Estimates for ideal, clean interfaces

We ran ML-r2SCAN+rVV10 on the interface between Cd (0001) and Sc-terminated aluminium diboride-type ScB2 (0001) (remark: this method has passed no lab check, and failed one on pairs that react) and found that its work of separation is 2.2 J/m².
When Si (111) with a Fe (100) overlayer is calculated with ML-r2SCAN+rVV10 (remark: this method failed a lab check: work of separation), the work of separation is 4.1 J/m².
We ran ML-r2SCAN+rVV10 on P21/c Co2Al9(001) on I4/mmm Bi2O2Se(101) (remark: this method failed a lab check: work of separation) and found that its work of separation is 1.5 J/m².
We ran ML-r2SCAN+rVV10 on AlP (110) with a ThNi2 (10-10) overlayer (remark: this method failed a lab check: work of separation) and found that its work of separation is 3 J/m².
When PtSi (100) with a Zr (10-11) overlayer is calculated with ML-r2SCAN+rVV10, the work of separation is 4.2 J/m².
We ran ML-r2SCAN+rVV10 on trigonal La2O3 (0001) with a Ta (100) overlayer (remark: this method failed a lab check: work of separation) and found that its work of separation is 2.1 J/m².
When Al (100) with a Zr5Ge3 (10-10) overlayer is calculated with ML-r2SCAN+rVV10, the work of separation is 3.4 J/m².
We ran ML-r2SCAN+rVV10 on CuZn(110) on Bi2O3(010) (bismite structure) (remark: this method failed a lab check: a work of adhesion's change between two substrates) and found that its work of separation is 0.6 J/m².